# ML estimates for materials that may not exist (not calculations)

| formula | space group | system | functional | energy cost of swapping two nearby atoms [eV] |
|---|---|---|---|---|
| SnCaTe2 | Pm | Ca and Sn on each other's sites, charge: 0 | ML-r2SCAN+rVV10 | -0.1 |